Machine-learning estimates, not calculations

L10 NbIr (101)/rhombohedral Ga2O3 (0001) was studied in ML-predicted r2SCAN+rVV10 (remark: this method failed a lab check: work of separation), where its work of interfacial separation equals 2.51 J/m2. cubic Laves phase PrPt2 (110)/cubic YIr2 (110) was studied in ML-predicted r2SCAN+rVV10, where its work of interfacial separation equals 4.53 J/m2. P-3m1 TiTe2(0001) on P4/mbm V3B2(201) was studied in ML-predicted r2SCAN+rVV10, where its work of interfacial separation equals 1.51 J/m2. Within ML-predicted r2SCAN+rVV10, rhombohedral CuRhO2 (11-20)/rhombohedral CuInO2 (01-12) is found to have a work of interfacial separation of 1.3 J/m2. orthorhombic SrSnO3 (001)/half-Heusler YPtSb (110) was studied in ML-predicted r2SCAN+rVV10, where its work of interfacial separation equals 2.01 J/m2. Within ML-predicted r2SCAN+rVV10, Fd-3m LaNi2(100) on Pna21 CdP2(100) (remark: this method failed a lab check: work of separation) is found to have a work of interfacial separation of 2.04 J/m2. cubic CdS (100)/orthorhombic InS (100) was studied in ML-predicted r2SCAN+rVV10, where its work of interfacial separation equals 0.24 J/m2. Within ML-predicted r2SCAN+rVV10, tetragonal Ti5Te4 (110)/perovskite GdGaO3 (100) (remark: this method failed a lab check: work of separation) is found to have a work of interfacial separation of 0.71 J/m2. Within ML-predicted r2SCAN+rVV10, fcc Al (100)/cubic TiPtSn (110) (remark: this method failed a lab check: work of separation) is found to have a work of interfacial separation of 2.59 J/m2. α-Ga (100)/hexagonal ZrNi3 (10-10) was studied in ML-predicted r2SCAN+rVV10, where its work of interfacial separation equals 3.15 J/m2. Within ML-predicted r2SCAN+rVV10, rhombohedral KTbS2 (10-14)/cubic InP (110) is found to have a work of interfacial separation of 0.6 J/m2. Within ML-predicted r2SCAN+rVV10, trigonal Ta2C (01-11)/tetragonal ZnGeAs2 (101) (remark: this method failed a lab check: work of separation) is found to have a work of interfacial separation of 1.94 J/m2.